Machine-learning estimates, not calculations

MoO$_{2}$(100) (P4$_{2}$/mnm) covered by Hf$_{3}$AlN(001) (Cmcm) by estimated r2SCAN+rVV10 => work of separation W$_{sep}$ 3.06 J m⁻²
Au(111) (Fm-3m) covered by NbGa$_{3}$(001) (I4/mmm) by estimated r2SCAN+rVV10 => work of separation W$_{sep}$ 2.52 J m⁻²
ZnSiO$_{3}$(100) (C2/c) covered by InSe(0001) (R3m) by estimated r2SCAN+rVV10 => work of separation W$_{sep}$ 0.43 J m⁻²
GeTe(110) (Fm-3m) covered by ZnAl$_{2}$S$_{4}$(110) (Fd-3m) by estimated r2SCAN+rVV10 => work of separation W$_{sep}$ 0.54 J m⁻²
KLaO$_{2}$(10-14) (R-3m) covered by Pt(110) (Fm-3m) by estimated r2SCAN+rVV10 (remark: this method failed a lab check: work of separation) => work of separation W$_{sep}$ 1.52 J m⁻²
RbLuS$_{2}$(10-14) (R-3m) covered by NbBO$_{4}$(110) (I4$_{1}$/amd) by estimated r2SCAN+rVV10 => work of separation W$_{sep}$ 0.36 J m⁻²
CaSnO$_{3}$(10-14) (R-3) covered by AgInS$_{2}$(110) (I-42d) by estimated r2SCAN+rVV10 => work of separation W$_{sep}$ 1.11 J m⁻²
GaSb(111)A (F-43m) covered by Co(0001) (P6$_{3}$/mmc) by estimated r2SCAN+rVV10 (remark: this method failed a lab check: work of separation) => work of separation W$_{sep}$ 2.18 J m⁻²
interface between Re(0001) and SiC(110) (zinc blende type) by estimated r2SCAN+rVV10 (remark: this method failed its lab check) => work of separation W$_{sep}$ 4 J m⁻²
In$_{6}$S$_{7}$(100) (P2$_{1}$/m) covered by Ag(110) (Fm-3m) by estimated r2SCAN+rVV10 (remark: this method failed a lab check: work of separation) => work of separation W$_{sep}$ 1.2 J m⁻²
GeS(100) (Pnma) covered by NbBO$_{4}$(110) (I4$_{1}$/amd) by estimated r2SCAN+rVV10 => work of separation W$_{sep}$ 0.25 J m⁻²
Ni(111) on GaN(10−10) (wurtzite structure) by estimated r2SCAN+rVV10 (remark: this method failed its lab check) => work of separation W$_{sep}$ 2.55 J m⁻²
P42/mnm TiO2(100) on P213 RuSi(100) by estimated r2SCAN+rVV10 => work of separation W$_{sep}$ 0.87 J m⁻²
ZnSnP$_{2}$(110) (I-42d) covered by ZnAl$_{2}$O$_{4}$(110) (Fd-3m) by estimated r2SCAN+rVV10 => work of separation W$_{sep}$ 1.12 J m⁻²
IrO$_{2}$(110) (P4$_{2}$/mnm) covered by DyH$_{2}$(111) (Fm-3m) by estimated r2SCAN+rVV10 => work of separation W$_{sep}$ 4.11 J m⁻²
Fm-3m KI(100) on P21/c TaON(100) by estimated r2SCAN+rVV10 => work of separation W$_{sep}$ 0.61 J m⁻²
BN(0001) (P6$_{3}$/mmc) covered by TiB$_{2}$(10-11) (P6/mmm) by estimated r2SCAN+rVV10 (remark: this method failed a lab check: work of separation) => work of separation W$_{sep}$ 0.38 J m⁻²
F-43m BeSe(110) on Cmc21 Rb2S3(100) by estimated r2SCAN+rVV10 => work of separation W$_{sep}$ 0.64 J m⁻²
MgSiN$_{2}$(100) (Pna2$_{1}$) covered by La$_{2}$O$_{2}$S(01-11) (P-3m1) by estimated r2SCAN+rVV10 => work of separation W$_{sep}$ 1.43 J m⁻²
C2/m Ni3Sn4(001) on Fm-3m TbTe(100) by estimated r2SCAN+rVV10 => work of separation W$_{sep}$ 1.24 J m⁻²
AgGaSe$_{2}$(101) (I-42d) covered by Rh$_{2}$S$_{3}$(100) (Pbcn) by estimated r2SCAN+rVV10 => work of separation W$_{sep}$ 0.63 J m⁻²
Cu(100) (Fm-3m) covered by YPt$_{3}$(111) (Pm-3m) by estimated r2SCAN+rVV10 => work of separation W$_{sep}$ 3.45 J m⁻²
Fm-3m Co(111) on Fd-3m LaRu2(100) by estimated r2SCAN+rVV10 => work of separation W$_{sep}$ 3.5 J m⁻²
PbS(110) (Fm-3m) covered by HfS$_{3}$(001) (P2$_{1}$/m) by estimated r2SCAN+rVV10 => work of separation W$_{sep}$ 0.33 J m⁻²
interface between Mg(0001) and Si$_{3}$N$_{4}$(10−10) (β-silicon nitride type) by estimated r2SCAN+rVV10 (remark: this method failed its lab check) => work of separation W$_{sep}$ 1.14 J m⁻²
NiTiO$_{3}$(0001) (R-3) covered by Cu$_{3}$Al(100) (Pmmn) by estimated r2SCAN+rVV10 (remark: this method failed a lab check: work of separation) => work of separation W$_{sep}$ 1.92 J m⁻²
Pnma SrTa2O6(100) on R-3c LaAlO3(11-20) by estimated r2SCAN+rVV10 => work of separation W$_{sep}$ 3.21 J m⁻²
Nb$_{3}$Au(100) (Pm-3n) covered by Mo$_{2}$GaC(0001) (P6$_{3}$/mmc) by estimated r2SCAN+rVV10 => work of separation W$_{sep}$ 5.1 J m⁻²
Fm-3m Ar(110) on P6222 CrSi2(10-10) by estimated r2SCAN+rVV10 => work of separation W$_{sep}$ 0.19 J m⁻²
interface between CuAu(101) and Mo-terminated cubic perovskite-type SrMoO$_{3}$(001) by estimated r2SCAN+rVV10 (remark: this method has passed no lab check, and failed one on pairs that react) => work of separation W$_{sep}$ 1.67 J m⁻²
La(001) on Al-ended Ti2AlN(0001) (211 MAX structure) by estimated r2SCAN+rVV10 (remark: this method has passed no lab check, and failed one on pairs that react) => work of separation W$_{sep}$ 2.11 J m⁻²
interface between Rh(001) and VSi-terminated A15-type V$_{3}$Si(001) by estimated r2SCAN+rVV10 (remark: this method has passed no lab check, and failed one on pairs that react) => work of separation W$_{sep}$ 5.82 J m⁻²